K₄Rb₂AsP (P6̄m2, hexagonal) by ML-r2SCAN+rVV10 -> ΔE to next CB 2.1 eV
MgZnSe₂ (magnesium zinc selenide) (Pmc2₁, orthorhombic) by ML-r²SCAN -> ΔE to next CB 1.0 eV
Li₃Co(NO₂)₆ (R3̄, rhombohedral) by ML-r2SCAN+U -> ΔE to next CB 0.0 eV
LiMnO(AsO₄) (Pnma, orthorhombic) by ML-r²SCAN -> ΔE to next CB 0.0 eV